# A fitted model's guesses

ML-r²SCAN+rVV10 gives BL TaOsTe₄ (remark: this method failed a lab check) a work of separation of 0.364 J/m².
ML-r²SCAN+rVV10 gives BL Bi₂SeS₂ (remark: this method failed a lab check) a work of separation of 0.273 J/m².
ML-r²SCAN+rVV10 predicts that bilayer AuAgF4 (remark: this method failed a lab check) has a work of separation of 0.351 J/m².
ML-r²SCAN+rVV10 predicts that BL GeTeSe (remark: this method failed a lab check) has a work of separation of 0.286 J/m².
ML-r²SCAN+rVV10 predicts that BL TaNiTe₂ (remark: this method failed a lab check) has a work of separation of 0.372 J/m².
ML-r²SCAN+rVV10 predicts that BL Pd₂TlS₃ (remark: this method failed a lab check) has a work of separation of 0.501 J/m².
ML-r²SCAN+rVV10 gives BL Bi₂Se₃ (remark: this method failed a lab check) a work of separation of 0.287 J/m².
ML-r²SCAN+rVV10 gives BL ScAsS₄ (remark: this method failed a lab check) a work of separation of 0.239 J/m².
ML-r²SCAN+rVV10 gives bilayer ScHCl (remark: this method failed a lab check) a work of separation of 0.232 J/m².
ML-r²SCAN+rVV10 predicts that BL Ge₂Te₅ (remark: this method failed a lab check) has a work of separation of 0.322 J/m².
ML-r²SCAN+rVV10 predicts that BL TiNbTe₄ (remark: this method failed a lab check) has a work of separation of 0.371 J/m².
ML-r²SCAN+rVV10 gives BL IrSe (remark: this method failed a lab check) a work of separation of 0.503 J/m².